Surrogate-model predictions

compound & method & remark & result \\
\hline
Au(001) in contact with Si-terminated Ti₃SiC₂(0001) (312 MAX type) & estimated r2SCAN+rVV10 & this method has passed no lab check, and failed one on pairs that react & reversible work per unit area to separate the interface into two free surfaces 2.7 J/m2 \\
Fm-3m Cu(110) on Cmc21 Cs2Se3(110) & estimated r2SCAN+rVV10 & this method failed a lab check: work of separation & work per unit area to separate the interface into two free surfaces 1.1 J/m2 \\
P213 CoSi(100) on Pm-3m Sc3InN(110) & estimated r2SCAN+rVV10 & - & work per unit area to separate the interface into two free surfaces 2.8 J/m2 \\
rhombohedral Sr₃P₂O₈(011̄2) covered by loellingite FeAs₂(010) & estimated r2SCAN+rVV10 & - & work per unit area to separate the interface into two free surfaces 0.5 J/m2 \\